Machine-learning estimates, not calculations

1. monoclinic O$_2$Zr (space group P2$_1$/c), Si–Be defect pair (Si$_\text{Zr}$–Be$_\text{Zr}$): ML-predicted HSE (remark: shallow levels aren't counted) (3-/4-) CTL above the VBM 5.2 eV
2. theta-Al$_2$O$_3$, Sc–Ge defect pair (Sc$_\text{Al}$–Ge$_\text{Al}$): ML-HSE binding energy E$_b$ for Fermi level at the valence band maximum (positive = bound) 0.01 eV
3. zinc-blende AsGa (space group F-43m), K–Be defect pair (K$_\text{Ga}$–Be$_\text{Ga}$): ML-predicted HSE binding energy E$_b$ for Be$_\text{Ga}^{-}$ + K$_\text{Ga}^{-}$ -> (Be$_\text{Ga}$–K$_\text{Ga}$)$^{2-}$ (positive = bound) 0.21 eV
4. monoclinic HfO$_2$ (space group P2$_1$/c), Mn–W defect pair (Mn$_\text{i}$–W$_\text{Hf}$): surrogate HSE (remark: shallow levels aren't counted) (+/0) CTL above the VBM 3.7 eV